Q: What does ML-r2SCAN+rVV10 with HSE06 band edges give for a film of trigonal Si$_{3}$N$_{4}$ (10$\bar{1}$0) on Cu$_{2}$WS$_{4}$ (001)?
A: The valence-band edge of Si$_{3}$N$_{4}$ above that of Cu$_{2}$WS$_{4}$ is 0.20 eV.